Formula & Symmetry & Functional & Interband contribution to ε$_2$ at 3 eV \\
\hline
hexagonal GaFeBa$_2$ & P6$_3$/mmc & ML-r2SCAN+rVV10 & 6.37 \\